Calculated results with some random noise added

Formula	Symmetry	System	Functional	Remark	Result
ZnGaInO4	P2/m	Sn_In-O_i associate, chemically ordered alloy	approximate HSE06	-	association energy for EF = Ev + Eg/2 (positive means attraction) -0.16 eV
4H-SiC	P63mc	Al_Si-Ge_Si associate	approximate HSE06	-	association energy for (Al_Si-Ge_Si)^{1-} from Al_Si^{1-} + Ge_Si^{0} (positive means attraction) 0.1 eV
wurtzite GaN	-	B_Ga-Fe_Ga associate	approximate HSE06	-	association energy for (B_Ga-Fe_Ga)^{1-} from B_Ga^{0} + Fe_Ga^{1-} (positive means attraction) -0.08 eV
cuprite (Cu2O)	-	Cl_O-Zn_Cu associate	approximate HSE06	the host may rearrange around Cl_O–Zn_Cu(-2); the host may rearrange around Cl_O(-1)	association energy for (Cl_O-Zn_Cu)^{2-} from Cl_O^{1-} + Zn_Cu^{1-} (positive means attraction) 0.64 eV
zinc-blende GaAs	F-43m	Cu_Ga-In_Ga associate	approximate HSE06	-	association energy for (Cu_Ga-In_Ga)^{1-} from Cu_Ga^{1-} + In_Ga^{0} (positive means attraction) -0.06 eV
zinc-blende AlAs	F-43m	Si on Al's site next to a vacancy of As	approximate HSE06	Si_Al–v_As can rearrange into a lower defect	association energy for neutral defects (positive means attraction) 1.26 eV
2H-WSe2	-	N_Se-Nb_W associate	approximate HSE06	-	association energy for (N_Se-Nb_W)^{1-} from N_Se^{0} + Nb_W^{1-} (positive means attraction) 0.07 eV
bixbyite In2O3	Ia-3	Hf_In-Sn_In associate	approximate HSE06	-	association energy for (Hf_In-Sn_In)^{2+} from Hf_In^{1+} + Sn_In^{1+} (positive means attraction) -0.38 eV
theta-Al2O3	C2/m	H_i-H_i associate	approximate HSE06	-	association energy for neutral defects (positive means attraction) 3.15 eV
alpha-quartz SiO2	P3221	Hf on Si's site next to interstitial O	approximate HSE06	-	association energy for (Hf_Si-O_i)^{0} from Hf_Si^{0} + O_i^{0} (positive means attraction) 0.76 eV
sinoite (Si2N2O)	-	C_N-V_N associate	approximate HSE06	C_N–v_N(0) can rearrange into a lower defect; C_N–v_N can rearrange into a lower defect; v_N(0) can rearrange into a lower defect; v_N can rearrange into a lower defect	association energy for neutral defects (positive means attraction) 1.83 eV
2H-MoS2	P63/mmc	O on S's site next to P on S's site	approximate HSE06	-	association energy for neutral defects (positive means attraction) 0.41 eV
monoclinic HfO2	P21/c	Y on Hf's site next to interstitial Cu	approximate HSE06	-	association energy for EF = Ev + Eg/2 (positive means attraction) 0.04 eV
rutile SnO2	P42/mnm	Ga on Sn's site next to Zn on Sn's site	approximate HSE06	-	association energy for (Ga_Sn-Zn_Sn)^{2-} from Ga_Sn^{1-} + Zn_Sn^{1-} (positive means attraction) 0.19 eV
CuAu-I ordered In0.5Ga0.5As	-	Te_As-H_i associate, chemically ordered alloy	approximate HSE06	the host may rearrange around Te_As–H_i(0)	association energy for neutral defects (positive means attraction) 0.61 eV
monoclinic ZrO2	P21/c	Sr on Zr's site next to Y on Zr's site	approximate HSE06	-	association energy for (Sr_Zr-Y_Zr)^{3-} from Sr_Zr^{2-} + Y_Zr^{1-} (positive means attraction) -0.15 eV
β-Ga2O3	-	Ca_Ga-V_Ga associate	approximate HSE06	Ca_Ga–v_Ga(+3) can rearrange into a lower defect; the host may rearrange around Ca_Ga–v_Ga(+3); Ca_Ga–v_Ga can rearrange into a lower defect; v_Ga(+2) can rearrange into a lower defect; the host may rearrange around v_Ga(+2); v_Ga can rearrange into a lower defect	association energy for (Ca_Ga-V_Ga)^{3+} from Ca_Ga^{1+} + V_Ga^{2+} (positive means attraction) 1.27 eV
wurtzite AlN	P63mc	Hf on Al's site next to a vacancy of Al	approximate HSE06	v_Al can rearrange into a lower defect	association energy for neutral defects (positive means attraction) 3.92 eV
C	Fd-3m	As on C's site next to Si on C's site	approximate HSE06	-	association energy for n-type limit, EF = Ec (positive means attraction) -0.72 eV
alpha-SnO	P4/nmm	In on Sn's site next to K on Sn's site	approximate HSE06	-	association energy for p-type limit, EF = Ev (positive means attraction) 0.16 eV
ordered Hf0.5Zr0.5O2	Pc	La_Hf-Y_Hf associate, chemically ordered alloy	approximate HSE06	-	association energy for (La_Hf-Y_Hf)^{0} from La_Hf^{0} + Y_Hf^{0} (positive means attraction) 1.17 eV
diamond cubic Si	Fd-3m	In_Si-In_Si associate	approximate HSE06	-	association energy for (In_Si-In_Si)^{0} from In_Si^{0} + In_Si^{0} (positive means attraction) 0.91 eV
hafnon (HfSiO4)	-	Al_Si-Ti_Hf associate	approximate HSE06	-	association energy for (Al_Si-Ti_Hf)^{2+} from Al_Si^{1+} + Ti_Hf^{1+} (positive means attraction) 0.47 eV
h-BN	P63/mmc	C on B's site next to a vacancy of B	approximate HSE06	v_B can rearrange into a lower defect	association energy for (C_B-V_B)^{2-} from C_B^{0} + V_B^{2-} (positive means attraction) 2.37 eV